ML estimates for possibly hypothetical materials (not first-principles results).

In₇SiCAs₇S₃₂ [P1], point defect V_As[0], arsenic chemical potential at its upper limit by ML-r²SCAN+rVV10 -> defect formation energy 1.61 eV
Sr₁₁In₂Ga₁₂Au₁₉ [I4/mmm], point defect V_Sr[0], strontium chemical potential at its upper limit by ML-r2SCAN meta-GGA -> defect formation energy 2.51 eV
Mo3Rh2N [P4132], neutral Rh vacancy, Rh-rich by ML-r2SCAN meta-GGA -> defect formation energy 2.17 eV
BaHf2Sc8Ni12Rh [C2], neutral Hf vacancy, Hf-rich by ML-r2SCAN meta-GGA -> defect formation energy 2.94 eV
CaYPS [Pmmn], point defect V_S[0], sulfur chemical potential at its upper limit by ML-r2SCAN meta-GGA -> defect formation energy 4.95 eV
PbZn3Al2O7 [P63mc], neutral O vacancy, O-rich by ML-r2SCAN meta-GGA -> defect formation energy 4.71 eV
Mg₂Al₂Se₄S [P3̄m1], point defect V_Se[0], selenium chemical potential at its upper limit by ML-r²SCAN+rVV10 -> defect formation energy 2.81 eV
Cu₅Sn₄ [P1], point defect V_Sn[0], tin chemical potential at its upper limit by ML-r2SCAN meta-GGA -> defect formation energy 0.79 eV
Tm₄In₄S₃O₉ [Ama2], point defect V_S[0], sulfur chemical potential at its upper limit by ML-HSE06+D3 -> defect formation energy 2.66 eV
Mg3SO6 [P21/c], neutral Mg vacancy, Mg-rich by ML-r2SCAN meta-GGA -> defect formation energy 8.57 eV
Cs₃Ag₂O₄ [Cmcm], point defect V_O[0], oxygen chemical potential at its upper limit by ML-r2SCAN meta-GGA -> defect formation energy 1.07 eV
CaY₂HfSe₆ [Fdd2], point defect V_Se[0], selenium chemical potential at its upper limit by ML-r²SCAN+rVV10 -> defect formation energy 4.43 eV
NaCaAsO₄ [Pnma], point defect V_O[0], oxygen chemical potential at its upper limit by ML-r2SCAN meta-GGA -> defect formation energy 3.04 eV
FeOBr [Pca2₁], point defect V_O[0], oxygen chemical potential at its upper limit by ML-r2SCAN meta-GGA -> defect formation energy 3.71 eV
Pd2Zn2Ac [Fmmm], neutral Zn vacancy, Zn-rich by ML-r2SCAN meta-GGA -> defect formation energy 1.05 eV
Sr₃CaBi₂O₉ [P1̄], point defect V_Ca[0], calcium chemical potential at its upper limit by ML-r2SCAN meta-GGA -> defect formation energy 9.58 eV